{"formula": "Ba8NiAgAu2", "sg": "P2/m", "xc": "ML-DFT (r2SCAN)", "bulk modulus [GPa]": 14.4}
{"formula": "ZrSiTe4", "sg": "Cmc2_1", "xc": "ML-r2SCAN+D4", "bulk modulus [GPa]": 26.1}
{"formula": "Pd4Cu3Li3O13", "sg": "Im-3", "xc": "ML-DFT (r2SCAN)", "bulk modulus [GPa]": 159}
{"formula": "BaCa3Hg4As4O2", "sg": "I-4m2", "xc": "ML-r2SCAN+rVV10", "bulk modulus [GPa]": 59}
{"formula": "Au2Ni2Zr", "sg": "P4/nmm", "xc": "ML-DFT (r2SCAN)", "bulk modulus [GPa]": 171}
{"formula": "Ru3Bi6Sr2O19", "sg": "Fd-3m", "xc": "ML-DFT (r2SCAN)", "bulk modulus [GPa]": 134}
{"formula": "Pu2Nd3Ca3Sb2P3", "sg": "P4/nmm", "xc": "ML-r2SCAN+rVV10", "bulk modulus [GPa]": 60}
{"formula": "Pd4OsNi", "sg": "C2/m", "xc": "ML-DFT (r2SCAN)", "bulk modulus [GPa]": 215}